Machine-learning estimates, not calculations

Compound	Case	Functional	Result
3C-SiC	first-neighbour pair formed by substitutional Se on the C site and a single I atom replacing C	ML-HSE06	pair binding energy at total charge +3 -0.9 eV
zinc-blende AlAs	interstitially diffusing Ga in the +1 charge state	ML-r2SCAN	rate-limiting migration barrier 1.23 eV